ZnHg3Te4 (space group Amm2), (124) surface / ML-r2SCAN+rVV10 / E$_{surf}$ 0.29 J/m²
La$_2$CdO$_4$ (space group I-4), (100) surface / ML-r2SCAN / E$_{surf}$ 0.88 J/m²
TaMnO (space group P6$_3$mc), (0001) surface / ML-r2SCAN / E$_{surf}$ 1.41 J/m²
KCu2AsS3 (space group P-1), (01-1) surface / ML-r2SCAN / E$_{surf}$ 0.26 J/m²
MgNb$_4$Ti (space group Cmmm), (010) surface / ML-r2SCAN / E$_{surf}$ 1.71 J/m²
ZnCaSe$_2$ (space group P-4m2), (112) surface / ML-r2SCAN+rVV10 / E$_{surf}$ 0.48 J/m²
ScCuRa$_2$S$_4$ (space group P4/mmm), (101) surface / ML-r2SCAN / E$_{surf}$ 0.56 J/m²
AlGaHgGeSb$_4$ (space group P222), (110) surface / ML-r2SCAN / E$_{surf}$ 0.47 J/m²
Al$_2$RhTi$_3$N (space group Fd-3m), (211) surface / ML-PBEsol / E$_{surf}$ 2.41 J/m²
Na2ZnNi3 (space group Cm), (31-2) surface / ML-r2SCAN / E$_{surf}$ 0.80 J/m²
Mo$_2$Nb$_2$Ti$_3$Sc (space group R3m), (01-18) surface / ML-r2SCAN / E$_{surf}$ 2.06 J/m²
Ca$_2$Ge$_3$F$_{15}$ (space group P1), (01-1) surface / ML-r2SCAN+rVV10 / E$_{surf}$ 0.27 J/m²
Np$_3$PaSr$_4$N$_8$ (space group R-3m), (01-18) surface / ML-r2SCAN / E$_{surf}$ 0.81 J/m²
Tl$_8$Si$_5$O$_{14}$ (space group R-3c), (0001) surface / ML-r2SCAN / E$_{surf}$ 0.15 J/m²
W$_5$Ta$_2$Ti (space group I4/mmm), (104) surface / ML-r2SCAN / E$_{surf}$ 3.28 J/m²
SrLi$_4$Br$_6$ (space group Cmcm), (151) surface / ML-r2SCAN / E$_{surf}$ 0.22 J/m²